Neural-network predictions (not calculations).

## InSn2Bi (I-42d)
ML-DFT-r2SCAN results
absorptive part of the interband relative permittivity at 0.75 eV: 18.7

## tetragonal Sc₄CuMg₃ (P4/mmm)
ML-DFT-r2SCAN results
absorptive part of the interband relative permittivity at 0.75 eV: 30.8

## rhombohedral Mg₈Al₅Cu₃Ir₆Rh₃ (R-3m)
ML-DFT-r2SCAN results
absorptive part of the interband relative permittivity at 0.75 eV: 48.4

## Sc4SiN3 (P63/mmc)
ML-DFT-r2SCAN results
absorptive part of the interband relative permittivity at 0.75 eV: 28.1

## cubic Ga₂Fe₃Si₂Rh (F-43m)
ML-DFT-r2SCAN results
absorptive part of the interband relative permittivity at 0.75 eV: 33.6

## PtPdZn2 (P4/mmm)
ML-DFT-r2SCAN results
absorptive part of the interband relative permittivity at 0.75 eV: 16.1

## Sm2YGe2Pt (C2/m)
ML-DFT-r2SCAN results
absorptive part of the interband relative permittivity at 0.75 eV: 28.9

## Ti6IrSn2 (P-62m)
ML-DFT-r2SCAN results
absorptive part of the interband relative permittivity at 0.75 eV: 41.9